Surrogate-model predictions

We ran ML-predicted HSE06 on Ni at an interstitial site and one Ti atom in place of a host Sc atom on neighbouring sites in bixbyite Sc2O3 and found that its binding energy for all-neutral constituents is 0.5 eV.
We ran ML-estimated HSE06 on substitutional zinc on the aluminum sublattice paired with an extra, interstitial sodium atom in wurtzite AlN and found that its binding energy for Zn_Al(-1) + Na_i(+1) → Zn_Al–Na_i(0) is 0.87 eV.
When Zn substituting for Se immediately neighbouring an empty Zn lattice site in zinc-blende ZnSe is calculated with ML-predicted HSE06, the binding energy (positive if they attract) (Zn_Se(+2) + v_Zn(0) → Zn_Se–v_Zn(+2)) is 3.18 eV.
When the 1NN complex of Li occupying one Ga site with Mg substituting for Ga in zinc-blende GaSb is calculated with ML-HSE06, the equilibrium binding energy at the valence band's top is -0.05 eV.